Task: estimate the ML-HSE06+SOC result for Si0.09375Ge0.90625/In0.375Al0.625P on Ge(110) (remark: this method failed a lab check).
Answer: hole barrier from the first layer into the second 1.36 eV

Task: estimate the ML model of a dielectric-dependent hybrid+SOC result for Sr0.5Pb0.5TiO3/Sr0.5Ca0.5HfO3 on AgNbO3(001) (remark: this method failed a lab check).
Answer: hole barrier from the first layer into the second 1.46 eV